At the ML-DFT (r2SCAN) level, VAgOF4 (100) (space group P21/c, no. 14) shows a scalar surface stress ½ Tr f (positive if tensile) of 0.01 N/m.
At the ML-r²SCAN+U level, NiSm2RaO5 (011) (space group Immm, no. 71) shows a scalar surface stress ½ Tr f (positive if tensile) of 0.89 N/m.
According to ML-DFT (r2SCAN), Sn2Ru3La (11-21) (space group P6/mmm, no. 191) has a scalar surface stress ½ Tr f (positive if tensile) of 1.77 N/m.
At the ML-r²SCAN+U level, VTiFeO6 (100) (space group P42nm, no. 102) shows a scalar surface stress ½ Tr f (positive if tensile) of 0.00 N/m.
At the ML-DFT (r2SCAN) level, Y2B2Sn (100) (space group P4/mbm, no. 127) shows a scalar surface stress ½ Tr f (positive if tensile) of 0.92 N/m.
At the ML-DFT (r2SCAN) level, Zn3RhAs3 (20-1) (space group P21, no. 4) shows a scalar surface stress ½ Tr f (positive if tensile) of 0.53 N/m.
At the ML-DFT (r2SCAN) level, Pd2Mg2Sc (11-1) (space group C2/m, no. 12) shows a scalar surface stress ½ Tr f (positive if tensile) of 0.99 N/m.
At the ML-DFT (r2SCAN) level, the (100) surface of YRuGe3 (space group I4mm) shows a scalar surface stress ½ Tr f (positive if tensile) of 2.05 N/m.